Estimates, from a fitted model

For each compound: ML-estimated E_g [eV]; ML-estimated modulus of rigidity [GPa]; ML-estimated low-frequency dielectric constant; ML-estimated room-temperature thermal conductivity [W/(m K)]
Cu2.05Mn0.98Sn0.99S0.01Se3.99, 1.23 20 12 2.2
CaNiSeO, 1.08 28 15 3.3
LaBS0.01Te2.99, 1.08 15 16 0.9
Sc0.3In1.7O3, 3.60 66 13 7.0
Dy₂Ba₃P₄O₁₆, 6.92 40 10 1.7
KEuIn2Se5, 1.47 14 12 0.9
Ba₀.₉₈Ag₀.₀₂Se, 3.51 23 11 3.5
H4Fe0.6Pt0.4C6S2, 2.37 6.8 4.8 3.4